Estimates, from a fitted model

Table. ML-estimated bandgap [eV].
Ho2HfSe5, 0.8
Ca0.94S0.06Mn2P2, 0.8
Sr6MgP2WO7, 1.5
Bi2BeSe4, 0.74
AlZnTeAs, 2.2
La3O4, 4.7
K6Sc2Sn3F24, 7.1
CsMn2BiBr2O3, 2.8
La2Hf0.95Zr0.05O5, 5.1
Be0.63Zn0.37Rh2O4, 2.1
Cd0.188Hg0.012In2.4Ag0.4Te4, 0.69
Sn0.6Co0.4O2, 1.7
Ho4CrGaS9, 1.7
SrBiAgS3, 1.4
PO2F, 8.1
Nb2CdS6 (C2/m), 1.2
Gd3WS6Cl3, 2.1
Pt4SI6, 1.3
Cd3CsSn2N6, 1.1
Al0.86Ga0.14As, 2.2
CuAl2S4, 1.5
Y3AlMnS8Pt, 1.5
La2Se5Sn, 0.77
Sr2Ge2CdO7, 4.4
LaMg3P3, 1.1
CaRh2Sc2O7 (P42/mnm), 1.9
C0.85N0.15, 2.7
WS1.25Se0.75, 1.9
Gd4Si3Te12, 0.9
InYb0.4Al0.6SrO4, 3.6
Mg2In2Se2S3, 2.5
Be2IrO4, 1.3